tungsten, isolated Cu impurity by ML-r2SCAN → impurity solution energy relative to its pure element 1.63 eV
gold, isolated Ti impurity by ML-r2SCAN → impurity solution energy relative to its pure element -1.16 eV
hexagonal ruthenium (#194), isolated Hf impurity by ML-r2SCAN → impurity solution energy relative to its pure element -0.52 eV
palladium, isolated Sn impurity by ML-r2SCAN → impurity solution energy relative to its pure element -2.04 eV